Machine-learning estimates, not calculations

{"compound": "anatase (TiO2)", "system": "nearest-neighbour configuration of an extra H atom between lattice sites and Se at a site normally held by O", "method": "ML-HSE06", "remark": "shallow levels aren't counted", "+7/+5 ionization level above the VBM [eV]": 1.27}
{"compound": "Hf0.5Zr0.5O2 in hafnia's polar orthorhombic form, with Hf and Zr in alternate (001) planes", "system": "Be_Zr-Y_Zr complex", "method": "ML-estimated HSE06", "remark": "shallow levels aren't counted", "-1/-3 level relative to the VBM [eV]": 1.8}
{"compound": "wurtzite AlN", "system": "As on N's site next to C on N's site", "method": "ML-HSE06", "remark": "shallow levels aren't counted", "energy of the +3/+2 transition above the valence band top [eV]": 0.58}
{"compound": "β-Ga2O3", "system": "nearest-neighbor pair of molybdenum at a gallium site and substitutional iron on the gallium sublattice", "method": "ML-predicted HSE06", "remark": "shallow levels aren't counted", "ε(+2/+1) − E_V [eV]": 2.14}
{"compound": "α-Al2O3", "system": "complex of the Y-on-Al substitution and substitutional Sn on the Al site at nearest-neighbour separation", "method": "ML-predicted HSE06", "remark": "shallow levels aren't counted", "+1/-1 ionization level above the VBM [eV]": 5.73}
{"compound": "beta-Si3N4", "system": "1NN complex of Hf on the Si sublattice with interstitial Mn", "method": "ML-estimated HSE06", "remark": "shallow levels aren't counted", "(0/-1) level measured from the valence band maximum [eV]": 4.3}
{"compound": "4H-SiC", "space_group": "P63mc", "system": "nearest-neighbour configuration of the P-on-Si substitution and one K atom in an interstitial position", "method": "ML-estimated HSE06", "remark": "shallow levels aren't counted", "position of the +2/0 level above the VBM [eV]": 2.77}
{"compound": "argutite (GeO2)", "system": "nearest-neighbour pair of one Fe atom in an interstitial position and I on the O sublattice", "method": "estimated HSE06", "remark": "shallow levels aren't counted", "transition level above valence band (+4/+3) [eV]": 0.3}
{"compound": "low quartz (silicon(IV) oxide)", "system": "antimony atom occupying a silicon lattice site adjacent to vanadium at an interstitial site", "method": "estimated HSE06", "remark": "shallow levels aren't counted", "(3+/2+) triple donor level above the valence band [eV]": 1.96}
{"compound": "diamond", "system": "B on C's site next to interstitial Cl", "method": "ML-HSE06", "remark": "shallow levels aren't counted", "0/-1 charge-state transition energy above the VBM [eV]": 4.29}
{"compound": "ceria (CeO2)", "system": "Mo on Ce's site next to P on O's site", "method": "ML-HSE06", "remark": "shallow levels aren't counted", "E(-1/-2) − E_VBM [eV]": 3.37}
{"compound": "zinc-blende BN", "system": "substitutional lanthanum on the boron sublattice next to an extra, interstitial nickel atom", "method": "ML-HSE06", "remark": "shallow levels aren't counted", "(+1/0) level measured from the valence band maximum [eV]": 3.2}
{"compound": "wurtzite GaN", "system": "extra, interstitial fluorine atom beside strontium replacing a gallium atom", "method": "estimated HSE06", "remark": "shallow levels aren't counted", "(+2/+1) level measured from the valence band maximum [eV]": 0}
{"compound": "rhombohedral LaAlO3", "system": "substitutional Ag on the La site and Sn substituting for La on neighbouring sites", "method": "ML-predicted HSE06", "remark": "shallow levels aren't counted", "ε(+2/+1) referenced to the valence band edge [eV]": 0.03}
{"compound": "cubic Sc2O3", "space_group": "Ia-3", "system": "W substituting for Sc next to an extra Fe atom between lattice sites", "method": "ML-estimated HSE06", "remark": "shallow levels aren't counted", "ε(-2/-3) referenced to the valence band edge [eV]": 5.57}
{"compound": "bixbyite In2O3", "system": "Al_In substitution paired with interstitial C", "method": "estimated HSE06", "remark": "shallow levels aren't counted", "ε(+4/+2) − E_V [eV]": 1.83}
{"compound": "Si2N2O", "space_group": "Cmc21", "system": "Li on the Si sublattice in the first coordination shell of La at a site normally held by Si", "method": "ML-estimated HSE06", "remark": "shallow levels aren't counted", "energy of the -3/-4 transition above the valence band top [eV]": 4.18}
{"compound": "bixbyite Y2O3", "system": "nearest-neighbour configuration of the C_O substitutional defect and a single Hf atom replacing Y", "method": "surrogate HSE06", "remark": "shallow levels aren't counted", "energy of the +5/+3 transition above the valence band top [eV]": 2.37}
{"compound": "HfSiO4", "space_group": "I41/amd", "system": "strontium on the hafnium site next to interstitial fluorine", "method": "surrogate HSE06", "remark": "shallow levels aren't counted", "+1/0 level relative to the VBM [eV]": 0.43}
{"compound": "monoclinic HfO2", "system": "complex of a Re atom occupying a Hf site and Zr on the Hf site", "method": "ML-estimated HSE06", "remark": "shallow levels aren't counted", "transition level for +1/0 relative to the VBM [eV]": 3.72}
{"compound": "hexagonal La2O3", "space_group": "P-3m1", "system": "one Cl atom in place of a host O atom next to one O atom in an interstitial position", "method": "ML-estimated HSE06", "remark": "shallow levels aren't counted", "ε(-1/-2) above the valence band maximum [eV]": 5.15}
{"compound": "monoclinic ZrO2", "system": "nearest-neighbor pair of a molybdenum atom occupying a zirconium site and fluorine on the oxygen site", "method": "surrogate HSE06", "remark": "shallow levels aren't counted", "-1/-2 ionization level above the VBM [eV]": 5.15}
{"compound": "zinc-blende AlAs", "space_group": "F-43m", "system": "In substituting for Al next to O at an As site", "method": "surrogate HSE06", "remark": "shallow levels aren't counted", "transition level above valence band (0/-1) [eV]": 1.25}
{"compound": "rutile SnO2", "space_group": "P42/mnm", "system": "substitutional Sc on the Sn site directly beside the F_i defect", "method": "surrogate HSE06", "remark": "shallow levels aren't counted", "(+1/0) level measured from the valence band maximum [eV]": 0.36}
{"compound": "bromellite (BeO)", "system": "Hf atom occupying a Be site next to Ta substituting for Be", "method": "ML-HSE06", "remark": "shallow levels aren't counted", "+2/+1 charge-state transition energy above the VBM [eV]": 5.55}
{"compound": "zinc-blende BAs", "system": "nearest-neighbor pair of a Co atom at an interstitial site and As in place of one B atom", "method": "surrogate HSE06", "remark": "shallow levels aren't counted", "transition level above valence band (+2/+1) [eV]": 0.47}
{"compound": "zinc-blende GaAs", "system": "F on As's site next to Te on As's site", "method": "estimated HSE06", "remark": "shallow levels aren't counted", "+1/-1 level relative to the VBM [eV]": 1.03}